# ML estimates for possibly hypothetical materials (not first-principles results)

## AgSnF4 in Cmmm
ML-r2SCAN+U shifted to the HSE06 gap results
birefringence at 589 nm: 0.172

## Sn3PtCa3 in #12
ML-r2SCAN results
density: 5.93 g/cm³